Surrogate-model predictions

Formula & Theory & Remark & Work of separation W$_{sep}$ [J/m²] \\
\hline
Pm-3m ThRh3(111) on I-4 Ti3Ge(101) & estimated r2SCAN+rVV10 & - & 4.07 \\
perovskite Ti$_{3}$AlC(100)/tetragonal BaNb$_{4}$O$_{6}$(001) & estimated r2SCAN+rVV10 & - & 3.63 \\
bcc tantalum(110)/tetragonal niobium phosphide (103) & estimated r2SCAN+rVV10 & - & 4.46 \\
cubic barium stannate (100)/cubic sodium bromide (110) & estimated r2SCAN+rVV10 & - & 0.88 \\
Pnma TiSi(001) on F-43m ZnS(111)A & estimated r2SCAN+rVV10 & this method failed a lab check: work of separation & 1.4 \\
Fm-3m NbC(100) on C2/m Sc2Si2O7(110) & estimated r2SCAN+rVV10 & this method failed a lab check: work of separation & 1.3 \\
AgMg(110) on MoC(10−10) (tungsten carbide structure) & estimated r2SCAN+rVV10 & this method has passed no lab check, and failed one on pairs that react & 2.64 \\
orthorhombic Ag$_{3}$Sn(100)/cubic LaMg$_{2}$(111) & estimated r2SCAN+rVV10 & - & 2.07 \\
P63/mmc Cd(0001) on P-31m CaSb2O6(10-12) & estimated r2SCAN+rVV10 & this method failed a lab check: work of separation & 0.98 \\
D03 triiron aluminide (100)/monoclinic Ni$_{3}$Sn$_{4}$(001) & estimated r2SCAN+rVV10 & - & 3.72 \\
Pm-3m SrMnO3(100) on P-31m PbSb2O6(10-12) & estimated r2SCAN+rVV10 & - & 1.68 \\
Cmcm CaAg(111) on Fm-3m VN(100) & estimated r2SCAN+rVV10 & - & 1.4 \\
orthorhombic Cu$_{3}$Sn(100)/orthorhombic ditungsten carbide (010) & estimated r2SCAN+rVV10 & - & 3.43 \\
cubic ytterbium(110)/silicon carbide (110) [F-43m] & estimated r2SCAN+rVV10 & this method failed a lab check: work of separation & 2.05 \\
R-3m RbSmS2(0001) on R-3m TlErS2(0001) & estimated r2SCAN+rVV10 & - & 0.77 \\
Pm-3m HoTl(111) on P4/mmm MnGa(001) & estimated r2SCAN+rVV10 & - & 2.65 \\